Rough figures, taken from calculations and perturbed at random

| Formula | Symmetry | Case | Functional | Remark | Result |
|---|---|---|---|---|---|
| ZrO2 | P21/c | Ta migration by the vacancy mechanism, monoclinic, on Zr's site, paired with a vacancy of Zr, charge -3 | approximate r2SCAN | - | migration energy along [0 0 1] 3.08 eV |
| α-quartz silicon dioxide | P3_221, #154 | nitrogen diffusing interstitially, triply negative | approximate r2SCAN | r2SCAN's barrier changed by +0.39 eV from the smaller supercell to the larger, so it may not be converged in the cell's size; In r2SCAN another form that isn't compact lies up to 0.2 eV below the one that the barrier counts from; The lowest form's or the saddle's largest moves, in the smaller cell and then in HSE06, add up to over 0.8 Å, so HSE06's value is less sure | 3D migration energy barrier E_m 1.73 eV |
| hexagonal lanthana | P-3m1, #164 | diffusion of lanthanum-site zinc via lanthanum vacancies, net charge -4 | approximate r2SCAN | The guest and the vacancy have formal charges of one sign, so they may repel, and be kept together only by the definition | E_mig within the (0 0 1) plane 1.17 eV |
| bixbyite indium(III) oxide | Ia-3, #206 | beryllium diffusing interstitially, doubly positive | approximate r2SCAN | - | 3D migration energy barrier E_m 1.51 eV |
| fluorite-type nickel disilicide | Fm-3m, #225 | diffusion of nickel-site zirconium via nickel vacancies | approximate r2SCAN | In r2SCAN the search met a form with two or more host atoms on other elements' sites, 2.4 eV under the path's top; The r2SCAN search in 96 sites also met a path whose top is at only about 3.2 eV | migration energy along at least the [0 1 1] direction 3.45 eV |
| AlN | P63mc | Sn migration by the interstitial mechanism, wurtzite, charge 0 | approximate r2SCAN | r2SCAN's barrier changed by +0.33 eV from the smaller supercell to the larger, so it may not be converged in the cell's size | E_mig within the (0 0 1) plane 1.67 eV |
| Ge | Fd-3m | Li migration by the interstitial mechanism, diamond-cubic, charge +1 | approximate r2SCAN | - | 3D migration energy barrier E_m 0.1 eV |
| ZrSiO4 | I41/amd | C migration by the interstitial mechanism, zircon-type, charge +4 | approximate HSE06 | - | migration energy along [0 0 1] 2.1 eV |
| monoclinic hafnia | P2_1/c, #14 | lithium diffusing interstitially, singly positive | approximate HSE06 | - | E_mig within the (1 0 0) plane 1.25 eV |
| WS2 | P63/mmc | Zn migration by the interstitial mechanism, bulk 2H, charge +2 | approximate r2SCAN | - | E_mig within the (0 0 1) plane 0.61 eV |
| zinc-blende gallium(III) phosphide | F-43m, #216 | bromine diffusing interstitially, singly negative | approximate r2SCAN | The lowest form's or the saddle's largest moves, in the smaller cell and then in HSE06, add up to over 0.8 Å, so HSE06's value is less sure | 3D migration energy barrier E_m 1.3 eV |
| 4H-silicon carbide | P6_3mc, #186 | zirconium diffusing interstitially, net charge +4 | approximate r2SCAN | - | E_mig within the (0 0 1) plane 1.73 eV |